LiY3Ga2S8 (P21/c) / ML-r2SCAN+rVV10 (remark: without LO-TO splitting) / ω_max(Γ) 414 cm⁻¹
Ni3Be2 (R-3m) / ML-r2SCAN meta-GGA (remark: without LO-TO splitting) / ω_max(Γ) 564 cm⁻¹